| compound | symmetry | theory | longitudinal wave speed cL [km/s] |
|---|---|---|---|
| La2Pt3RuGa4 | P-4m2 | ML-r²SCAN | 4.09 |
| monoclinic BiTi2F8 | C2/m | ML-r2SCAN+rVV10 | 4.86 |
| monoclinic MnPd2Te6 | C2/m | ML-r2SCAN+rVV10 | 2.86 |
| cubic Nd3Sb5O12 | I-43m | ML-r²SCAN | 4.49 |